Estimated by a model fitted to DFT

| Formula | Functional | Remark | Work of separation [J/m²] |
|---|---|---|---|
| Fm-3m aluminum (100) on Pm-3n Mo3Ge (110) | ML-estimated r2SCAN+rVV10 | - | 4.58 |
| Fm-3m rhodium (110) on Cmc2_1 ZrGeTe4 (010) | ML-estimated r2SCAN+rVV10 | this method failed a lab check: work of separation | 1.81 |
| Pm-3m BaSnO3(110) on P4/nmm Bi2OS2(001) | ML-estimated r2SCAN+rVV10 | - | 0.69 |
| Pm-3m PrCd (110) on Ia-3 holmium oxide (110) | ML-estimated r2SCAN+rVV10 | this method failed a lab check: work of separation | 1.97 |
| zirconia (100) (polar orthorhombic hafnia structure) with an osmium (0001) overlayer | ML-estimated r2SCAN+rVV10 | this method failed a lab check: a work of adhesion's change between two substrates | 1.82 |
| I4/mmm indium (101) on Pm-3m TmAu (100) | ML-estimated r2SCAN+rVV10 | - | 2.24 |
| P-6m2 tungsten carbide (11-20) on Fd-3m SrPd2 (100) | ML-estimated r2SCAN+rVV10 | - | 2.86 |
| I4/m digallium pentatelluride (101) on P-3m1 magnesium iodide (01-11) | ML-estimated r2SCAN+rVV10 | - | 0.19 |
| I41/amd Sn(110) on Pnma IrSi(010) | ML-estimated r2SCAN+rVV10 | - | 2.26 |
| Pm-3m SrMg(110) on R-3c AlF3(10-14) | ML-estimated r2SCAN+rVV10 | this method failed a lab check: work of separation | 1.06 |
| I4/mmm molybdenum disilicide (001) on Pm-3m SmRh (100) | ML-estimated r2SCAN+rVV10 | - | 4.68 |
| P-31m ditantalum nitride (10-10) on I4_1/amd SrCu2O2 (100) | ML-estimated r2SCAN+rVV10 | this method failed a lab check: work of separation | 2.92 |
| R-3m diyttrium carbide (0001) on R-3m RbErS2 (10-14) | ML-estimated r2SCAN+rVV10 | this method failed a lab check: work of separation | 1.16 |
| R-3m HgIn (10-14) on Fm-3m ThGe (100) | ML-estimated r2SCAN+rVV10 | - | 1.35 |
| R-3m diyttrium carbide (10-14) on P4_2/mnm V8N (100) | ML-estimated r2SCAN+rVV10 | - | 2.94 |
| Im-3m molybdenum (110) on I-42d silver aluminum telluride (101) | ML-estimated r2SCAN+rVV10 | this method failed a lab check: work of separation | 2.29 |
| Cmcm HfGe2(021) on P63/mmc Os(10-10) | ML-estimated r2SCAN+rVV10 | - | 3.9 |
| Fm-3m yttrium dodecaboride (100) on Fm-3m hafnium nitride (100) | ML-estimated r2SCAN+rVV10 | - | 3.12 |
| I4/mmm In(001) on R-3m NaHoS2(10-11) | ML-estimated r2SCAN+rVV10 | this method failed a lab check: work of separation | 0.6 |
| Pm-3m HoTl (111) on P4/mbm Ta3B2 (100) | ML-estimated r2SCAN+rVV10 | - | 3.34 |
| C2/m TiO(201) on P4/nmm LaSF(001) | ML-estimated r2SCAN+rVV10 | this method failed a lab check: work of separation | 1.54 |
| Pm-3n Mo3Ga (111) on C2/m Nb6C5 (11-1) | ML-estimated r2SCAN+rVV10 | - | 3.95 |
| Pcca BiGaO3 (010) on 4H silicon carbide (11-20) | ML-estimated r2SCAN+rVV10 | - | 0.69 |
| I-42d CuGaS2(110) on R3c BiAlO3(11-20) | ML-estimated r2SCAN+rVV10 | - | 1.34 |